| crystal | space group | method | predicted energy gap [eV] |
|---|---|---|---|
| B4 Mn1 Y1 | Cmmm | ML-r²SCAN | 0.00 |